1. CsKC4N6 (P-1): ML-r²SCAN bulk modulus 16 GPa
2. Sr2MoO5 (C2/c): ML-r²SCAN bulk modulus 84 GPa
3. ZrNb8 (P21/c): ML-r²SCAN bulk modulus 158 GPa
4. NaSc12Ti15S28 (Fmmm): ML-r²SCAN bulk modulus 109 GPa
5. La2PtAl (Amm2): ML-r²SCAN bulk modulus 61 GPa
6. Sc4Mg3In (R-3m): ML-r²SCAN bulk modulus 57 GPa
7. sodium tricyanomethanide (P-1): ML-r²SCAN bulk modulus 16 GPa
8. Sc2CoInC (P4/mmm): ML-r²SCAN bulk modulus 116 GPa